Neural-network predictions for materials that may not exist (not simulated directly):

Calculations on RbSeC2 (space group Pnma) with ML-r2SCAN shifted to the HSE06 gap yield an index of refraction at 589 nm of 2.0.
Calculations on NaGa8S7Br11 (space group C2/m) with ML-r2SCAN+rVV10 shifted to the HSE06 gap yield an index of refraction at 589 nm of 2.1.
Calculations on C22H24Cl2N2O4 (space group P-1) with ML-r2SCAN+rVV10 shifted to the HSE06 gap yield an index of refraction at 589 nm of 1.8.
Calculations on KScIn2Cl6 (potassium scandium indium chloride) (space group R-3) with ML-r2SCAN+rVV10 shifted to the HSE06 gap yield an index of refraction at 589 nm of 2.0.
Calculations on Ba4CaMn3F16 (space group I4/mcm) with ML-r2SCAN shifted to the HSE06 gap yield an index of refraction at 589 nm of 1.5.
With ML-r2SCAN shifted to the HSE06 gap, we obtain for Rb2AuF5 (space group P4/mmm) an index of refraction at 589 nm of 1.5.
Calculations on SrNi4O8 (space group R-3m) with ML-r2SCAN+U shifted to the HSE06 gap yield an index of refraction at 589 nm of 2.7.
With ML-r2SCAN+U shifted to the HSE06 gap, we obtain for Zn2CoF7 (zinc cobalt fluoride) (space group Pnma) an index of refraction at 589 nm of 1.6.
Calculations on Fr4ICl3 (space group Cmmm) with ML-r2SCAN+rVV10 shifted to the HSE06 gap yield an index of refraction at 589 nm of 1.7.
With ML-r2SCAN shifted to the HSE06 gap, we obtain for Sr3Fe2HfO8 (strontium iron hafnium oxide) (space group P-3m1) an index of refraction at 589 nm of 2.0.
Calculations on Rb2I2Br5 (space group P1) with ML-r2SCAN+rVV10 shifted to the HSE06 gap yield an index of refraction at 589 nm of 2.4.
Calculations on C9H11Sm3Te4 (space group P21) with ML-r2SCAN+rVV10 shifted to the HSE06 gap yield an index of refraction at 589 nm of 2.8.
Calculations on CsInMo2O8 (cesium indium molybdenum oxide) (space group Pnma) with ML-r2SCAN shifted to the HSE06 gap yield an index of refraction at 589 nm of 1.9.
Calculations on CsK4MgTlI8 (space group P63) with ML-r2SCAN+rVV10 shifted to the HSE06 gap yield an index of refraction at 589 nm of 1.9.
With an ML model of an independent-particle absorption spectrum (r2SCAN+rVV10, shifted to HSE06's gap), we obtain for Mg2SnSiN4 (space group Pmn21) an index of refraction at 589 nm of 2.2.
Calculations on CdZnF4 (cadmium zinc fluoride) (space group I41/a) with ML-r2SCAN shifted to the HSE06 gap yield an index of refraction at 589 nm of 1.6.
Calculations on C20H25NO5 (space group P1) with ML-r2SCAN shifted to the HSE06 gap yield an index of refraction at 589 nm of 1.7.
With ML-r2SCAN shifted to the HSE06 gap with spin–orbit coupling, we obtain for Li2SrTiO4 (lithium strontium titanium oxide) (space group Pmn21) an index of refraction at 589 nm of 1.8.
With ML-r2SCAN+U shifted to the HSE06 gap, we obtain for SmV4O8 (space group P-1) an index of refraction at 589 nm of 2.4.
Calculations on K3CeTm3S8 (potassium cerium thulium sulfide) (space group R-3m) with ML-r2SCAN+rVV10 shifted to the HSE06 gap yield an index of refraction at 589 nm of 2.3.
Calculations on Sb(S2)(Se2S6) (space group Cmce) with ML-r2SCAN+rVV10 shifted to the HSE06 gap yield an index of refraction at 589 nm of 2.7.
With ML-r2SCAN+rVV10 shifted to the HSE06 gap, we obtain for Cs2As3 (cesium arsenide) (space group Fmmm) an index of refraction at 589 nm of 2.3.
With ML-r2SCAN shifted to the HSE06 gap with spin–orbit coupling, we obtain for LaAt2H (space group P2/c) an index of refraction at 589 nm of 2.6.
With ML-r2SCAN+U shifted to the HSE06 gap, we obtain for Li5GaO4 (lithium gallium oxide) (space group Pbca) an index of refraction at 589 nm of 1.7.